Learned estimates of DFT results for real and hypothetical materials:

monoclinic AuCl$_4$Cu$_2$Rb in P2$_1$/m, No. 11 by ML-r2SCAN+rVV10 → valence-band separation E$_{v1}$ − E$_{v2}$ 0.059 eV
orthorhombic FeAl$_3$Si$_2$(100) on a cubic HfO$_2$(110) substrate, fit 2 by ML-r2SCAN+rVV10 → dipole potential step across the interface 2.36 eV
CdGaSbO5 in C2/c by ML-DFT (r2SCAN) → V/N 12.6 Å3/atom
CuGeTeO6 in P312 by ML-DFT (r2SCAN) → crystal density 6.11 g/cm³
rhombohedral FHMg$_9$O$_{11}$Zn$_2$ in R$\bar{3}$m, No. 166 by ML-r2SCAN+rVV10 → predicted E$_{gap}$ with SO coupling 3.95 eV
orthorhombic HoLiTe$_3$Zn in Cmcm, No. 63 by ML-hybrid DFT (HSE06) (remark: 4f levels left out) → predicted direct gap E$_g$,dir with spin-orbit coupling included 1.67 eV
orthorhombic Mg$_2$Se$_3$Zr in Immm, No. 71 by ML-DFT (r2SCAN) → volume-normalized absorption cross section of a small nanosphere in water (700–1350 nm) 14.8 μm²/μm³
orthorhombic InY$_6$Zn$_2$ in Immm, No. 71 by ML-DFT (r2SCAN) → V/N 27.8 Å3/atom
K2NaLa3C6O18 in P1 by ML-DFT (r2SCAN) → average LO phonon energy 46.6 meV
triclinic ordered In$_{0.5}$Ga$_{0.5}$Au$_2$ in P$\bar{1}$, No. 2 by ML-DFT (r2SCAN) → cohesive energy 3.30 eV atom⁻¹
tetragonal Co$_3$NiS$_4$ in I$\bar{4}$2m, No. 121 by ML-r2SCAN+rVV10 → elastic stiffness constant C$_{12}$ 60 GPa
orthorhombic CrInSe$_3$ in Pnma, No. 62 by ML-r2SCAN+rVV10 → vibrational free energy at 200 K 2.3 meV atom⁻¹
monoclinic Bi$_{14}$Cu$_3$Ge$_2$Hg$_4$La$_3$ in Pm, No. 6 by ML-r2SCAN+rVV10 → elastic stiffness constant C$_{66}$ 22.5 GPa
tetragonal GaPt$_5$Sb in P4/mmm, No. 123 by ML-DFT (r2SCAN) → Poisson's ratio 0.345
cubic CoGeHfSc in F$\bar{4}$3m, No. 216 by ML-DFT (r2SCAN) → interband contribution to ε$_2$ at 3 eV 18.1
monoclinic Ba$_8$Mg$_3$Pd$_3$PtY$_4$ in C2/m, No. 12 by ML-DFT (r2SCAN) → V/N 37.8 Å3/atom
MnPt4Rh3 in I4/mmm by ML-DFT (r2SCAN) → elastic stiffness constant C$_{44}$ 132.1 GPa
monoclinic S$_3$SnTe in P2$_1$/c, No. 14 by ML-r2SCAN+rVV10 → bulk modulus (K) 15 GPa
Ca2Si3GeIr4 in I4/mmm by ML-DFT (r2SCAN) → R at λ = 450 nm 43.1 %
rhombohedral BaGe$_3$Sr$_3$ in R$\bar{3}$m, No. 166 by ML-DFT (r2SCAN) → N(E$_F$) 0.351 per eV per atom
cubic GeRhRuTi in F$\bar{4}$3m, No. 216 by ML-DFT (r2SCAN) → average imaginary part of the interband relative permittivity (800–2500 nm) 13.7
monoclinic CuScZn$_3$ in P2$_1$/m, No. 11 by ML-DFT (r2SCAN) → T$_{vis}$ of a 10 nm film 27.5 %
BCo(PO4)F in P-1 by ML-r2SCAN+U shifted to the HSE06 gap → direct absorption onset at α = 1 μm⁻¹ 5.31 eV
tetragonal Cu$_3$Pd$_{12}$V in P4/mmm, No. 123 by ML-DFT (r2SCAN) → R at λ = 650 nm 71.5 %